Estimated by a model fitted to DFT

Compound & Case & Method & Result \\
\hline
germanium & N interstitial immediately neighbouring one I atom in place of a host Ge atom & ML-HSE06 & neutral-state association energy 1.21 eV \\
bulk 2H-WS2 & Se on S's site next to Si on W's site & estimated HSE06 & binding energy of the pair in charge state -2 -0.04 eV \\
α-quartz SiO2 & substitutional Ga on the Si sublattice next to Zn on the Si site & ML-predicted HSE06 & defect-pair binding energy for Ga_Si(-1) + Zn_Si(0) → Ga_Si–Zn_Si(-1) 0.87 eV \\
quartz-type GeO2 & Cu at an interstitial site as a nearest neighbour of C substituting for Ge & ML-predicted HSE06 & charge-neutral pair binding energy 1.57 eV \\